Note: every value here is a machine-learned estimate of the named method's result; none was calculated or measured. Some random noise has been added.

Note that the surrogate HSE06 binding energy (positive if they attract) (between neutral defects) for the cadmium–bismuth complex (Cd_Ga–Bi_N) in wurtzite gallium nitride (P63mc) is 1.0 eV.
For the binding energy (positive if they attract) (between neutral defects) for a Bi-on-S substitution complexed with interstitial Sc in 2H-MoS2, the surrogate HSE06 value is 1.11 eV.
Note on an interstitial Pt atom at the buried interface of Ta2AlC-covered Si(111) (remark: an idealized interface): interfacial segregation energy with surrogate r²SCAN is about -2.4 eV.
Surrogate HSE06 | P on O's site next to interstitial Zn in ceria (CeO2) (Fm-3m) | association energy (neutral defects, positive means attraction) | 2.19 eV
The surrogate HSE06 value of the binding energy Eb (neutral defects, positive = bound) for a Zn_Si-Br_Si pair in diamond cubic silicon (Fd-3m) is 2.74 eV.
The relaxed separation work (lower of the values for leaving the impurity on the film or on the substrate) obtained with surrogate r2SCAN+rVV10 for an interface holding Ti at 3/4 monolayer coverage between Sr(111) and anti-CdI2-structured Ta2C(01-11) (remark: this method has passed no lab check, and failed one on pairs that react) is about 1.68 J m⁻².
Property: binding energy (positive if they attract) (between neutral defects); system: the Ca–Cd complex (Ca_Ge–Cd_Ge) in zinc-blende Si0.5Ge0.5 (F-43m, No. 216, an ordered alloy); surrogate HSE06 value: 1.0 eV.
For the Nb_i defect trapped by a vacancy whose nearest neighbours include three Ga in diamond cubic Si (Fd-3m), the surrogate HSE06 capture energy (drop in energy on adding one neutral interstitial to the neutral cluster) is about 1.8 eV.
Method: surrogate r²SCAN; property: segregation energy per atom (most stable interface position minus a position inside the semiconductor); structure: Sn on a host lattice site in the interfacial region of Cr3Si/Si(110) (remark: an idealized interface); value: -0.17 eV.
The surrogate HSE06 result for the binding energy (positive if they attract) (between neutral defects) of Co_Si–Cᵢ in zinc-blende Si₀.₅Ge₀.₅ (an ordered alloy) is about 2.31 eV.
[surrogate HSE06] The binding energy of the complex for neutral defects (positive if bound) for the S-Br pair (S_i–Br_Ge) in α-Ge is about 2.3 eV.
In this work, the binding energy of the added interstitial for the dopant-decorated vacancy InV in diamond-cubic Ge (Fd-3m) after capturing the Ni_i defect (remark: all defects neutral) at the surrogate HSE06 level is 2.6 eV.
The surrogate HSE06 value of the E_bind for neutral defects (positive if bound) for a defect pair of interstitial carbon and substitutional magnesium on the silicon site (C_i–Mg_Si) in 3C-silicon carbide (F-43m, no. 216) is 1.3 eV.
